Estimates, from a fitted model

For each compound: ML-estimated enthalpy of formation ΔH_f [eV atom⁻¹]; ML-estimated highest phonon frequency [cm⁻¹]; ML-estimated bulk modulus K [GPa]; ML-estimated coefficient of thermal conductivity [W/(m K)]
Ni9SnLa2 (P6/mmm): -0.32 276 127 14.4
GeAu6: 0.02 154 134 29.9
YbGe3N5: -0.61 898 157 13.7
SiPt2S6 (C2/m): -0.53 482 47.2 18.8
HfN0.68P0.12: -1.68 565 232 13.0
Cr2GeSe4: -0.57 292 56 1.42
AlNiB: -0.35 664 175 40.8
WSr4O7 (F-43m): -2.99 780 108 1.91
Co0.03Mn0.97Al2O4: -3.12 779 201 8.4
BiS0.7Se0.3I: -0.39 280 23.7 0.61
Zr2N2O: -2.43 715 209 8.7
CdK4Cs2I2Cl10: -1.69 282 13.9 0.386
PdNb3: -0.18 255 206 10.8
Zr7EuCa4N13: -1.73 693 163 4.54
NbIF8: -2.43 766 12.7 0.89
Tb2Si3Pd7: -0.93 360 147 11.7